Estimates from a network trained on simulations for possibly hypothetical materials (not first-principles results)

Task: estimate the ML-r²SCAN result for the strontium bismuth gallium oxide SrBi2Ga2O7 [C2] (absolute temperature 300 K).
Answer: median mean free path of heat-carrying phonons 15.5 nm

Task: estimate the ML-r2SCAN+rVV10 result for the magnesium cadmium mercury selenide MgCd2HgSe4 [I-4] (absolute temperature 300 K).
Answer: median mean free path of heat-carrying phonons 25.6 nm

Task: estimate the ML-r²SCAN result for ilmenite-type potassium metaantimonate (absolute temperature 300 K).
Answer: median mean free path of heat-carrying phonons 34.5 nm

Task: estimate the ML-r2SCAN+rVV10 result for Rb6SeTe2 [P-3m1] (absolute temperature 300 K).
Answer: median mean free path of heat-carrying phonons 10.7 nm